Estimates from a network trained on simulations for known or invented materials.

ML-HSE06 predicts that Ba18CeInO43Re6 [P312] has a high-frequency relative permittivity of 3.9.

ML-HSE06 gives F4GdRb [P1] a predicted band gap E_g of 8.9 eV.

ML-r²SCAN predicts that GaRh4Y4 [C2/m] has a predicted band gap E_g of 0.0 eV.

ML-r²SCAN predicts that the (110) facet of Mg4Pt7Y2Zr8 [P-4m2] has a specific surface energy of 1.6 J m⁻².

ML-r²SCAN predicts that CuIn6Ni [P-4m2] has a plasma frequency of 6.8 eV.

ML-r²SCAN gives the (120) surface of Ta6Cr2Ga9Ge11 [Amm2] a specific surface energy of 1.3 J m⁻².

ML-r²SCAN+rVV10 with HSE06 band edges predicts that a ZnV2O6(10-1) (C2/m)/AlGaN2(010) (Pmc2_1) [wurtzite (10-10)] heterostructure has a band offset VBM(ZnV2O6) − VBM(AlGaN2) of -1.2 eV.

ML-r²SCAN+rVV10 predicts that GeO6Pd2 [C2/m] (T = 300 K) has an isotopically pure lattice thermal conductivity of 75 W m⁻¹ K⁻¹.

ML-r²SCAN+U predicts that CuLa2O10Ti3 [I-4m2] has a ΔE_f of -3.2 eV/atom.

ML-r²SCAN gives Pd2Pt3V3 [Immm] a G of 98 GPa.

ML-HSE06 + SOC predicts that the interface of Si0.75Ge0.25 with Si0.875Ge0.125 on a (110) Si substrate (remark: this method failed a lab check) has a band offset CBM(Si0.875Ge0.125) − CBM(Si0.75Ge0.25) of 0.0 eV.

ML-r²SCAN gives a dilute Y solute in Nb [Im-3m] a solution energy relative to the elemental solute of 1.5 eV.